Estimated by a model fitted to DFT

PdSi (011)/SrPd5 (10-10) by ML-r2SCAN+rVV10 -> work of interfacial separation 3.64 J m⁻²
Na (110)/Pd3Sn (100) by ML-r2SCAN+rVV10 -> work of interfacial separation 1.76 J m⁻²
LiGa (111)/Ar (111) by ML-r2SCAN+rVV10 (remark: this method failed a lab check: work of separation) -> work of interfacial separation 0.08 J m⁻²
Ni (001) deposited on Ta2C (01−11) by ML-r2SCAN+rVV10 (remark: this method has passed no lab check, and failed one on pairs that react) -> work of separation (WoS) 4.46 J m⁻²